Surrogate-model predictions

With ML-estimated HSE06, we obtain for the Re_Hf-S_O pair in monoclinic HfO2 an energy lowering upon pairing, Re_Hf(+3) + S_O(0) → Re_Hf–S_O(+3) of 0.61 eV.
Calculations on one O atom in place of a host C atom with the Au_C substitutional defect as its nearest neighbour in 3C-SiC with ML-predicted HSE06 yield a neutral binding energy of 3.31 eV.